Machine-learning estimates for known or invented materials (not first-principles results):

When the SrGeTe$_{3}$ (100) surface in C2/m, #12 is calculated with ML-r2SCAN+rVV10, the predicted forbidden gap width at the crystal surface is 0.53 eV.